Output of a DFT surrogate for materials that may not exist (not simulated directly):

AuGdBaSe3 [Cmcm] by ML-r2SCAN+rVV10 -> speed of sound (transverse waves) 1.82 km s⁻¹
Cu3La2Ca [P4/mmm] by ML-r2SCAN -> product of resistivity and mean free path 13.0 ×10⁻¹⁶ Ω m²
Al5Pt2Ca [Immm] by ML-r2SCAN -> interband ε_2 at 0.5 eV 36.6
Na2PtB2O6 [R-3] by ML-r2SCAN -> bandgap calculated with spin–orbit coupling (SOC) 2.58 eV
Ag5ScS4 [Immm] by ML-r2SCAN -> electron mass parallel to the c-axis 0.230 m₀
Ti3Sn8Rh [P42/mmc] by ML-r2SCAN -> phonon free energy F_ph(600 K) -194 meV per atom
GdNaBr4 [P2_12_12] by ML-r2SCAN+rVV10 -> maximum phonon gap width Δω_max 7 cm^-1
Ta2GeZn3 [R-3m] by ML-r2SCAN -> speed of longitudinal sound waves 5.19 km s⁻¹
SnBiKS3 [P2_1/m] by ML-r2SCAN+rVV10 -> elastic constant C33 44 GPa
Cs2Ca3Ga2Sb4Te2 [P-3m1] by ML-r2SCAN+rVV10 -> E_ZPE 20.7 meV per atom
Na4Zn3S5 [Pnma], P on S's site by ML-r2SCAN, against HSE06's band edges -> deepest defect transition level, from the nearer of the VBM and CBM 1.26 eV
BiCuTeSe [Cc] by ML-r2SCAN -> Poisson's coefficient ν 0.336